Machine-learning estimates, not calculations

formula & space group & case & method & remark & result \\
\hline
hafnium orthosilicate (HfSiO$_4$) & I4$_1$/amd, no. 141 & interstitial P diffusion, zircon-type, charge state +3 & estimated DFT-r2SCAN & - & migration barrier 2.04 eV \\
baddeleyite-type hafnium dioxide & - & complex formed by C on the Hf site and Ca on the Hf site & ML-predicted DFT-HSE06 & - & binding energy E$_b$ for C$_\text{Hf}^{0}$ + Ca$_\text{Hf}^{2-}$ ⇌ (C$_\text{Hf}$-Ca$_\text{Hf}$)$^{2-}$ (energy cost of separating the pair) 0.84 eV \\
wurtzite GaN & P63mc & Si on N's site next to interstitial Be & ML-DFT-HSE06 & - & binding energy E$_b$ for Si$_\text{N}^{-}$ + Be$_\text{i}^{2+}$ ⇌ (Si$_\text{N}$-Be$_\text{i}$)$^{+}$ (energy cost of separating the pair) 1.49 eV \\
CuAu-I ordered InGaAs2 & P-4m2 & Ag on Ga's site next to Cd on In's site, an ordered alloy & ML-DFT-HSE06 & - & binding energy E$_b$ for Ag$_\text{Ga}^{0}$ + Cd$_\text{In}^{-}$ + h⁺ ⇌ (Ag$_\text{Ga}$-Cd$_\text{In}$)$^{0}$ (energy cost of separating the pair) 0.16 eV \\
InGaZnO4 & P2/m & Ag on Ga's site next to Zn on Ga's site, an ordered alloy & ML-predicted DFT-HSE06 & - & binding energy E$_b$ for neutral pair from neutral constituents (energy cost of separating the pair) 0.45 eV \\
elemental silicon (Si) & - & complex formed by substitutional S and the Fe interstitial & surrogate DFT-HSE06 & - & binding energy E$_b$ for S$_\text{Si}^{+}$ + Fe$_\text{i}^{0}$ ⇌ (S$_\text{Si}$-Fe$_\text{i}$)$^{+}$ (energy cost of separating the pair) 0.73 eV \\
monoclinic zirconium oxide & - & complex formed by W on the Zr site and the C interstitial & ML-DFT-HSE06 & shallow levels aren't counted & (2-/3-) level relative to the valence band maximum 5.02 eV \\
bromellite (beryllia) & - & complex formed by C on the Be site and Li on the Be site & estimated DFT-HSE06 & shallow levels aren't counted & (3-/5-) level relative to the valence band maximum 9.23 eV \\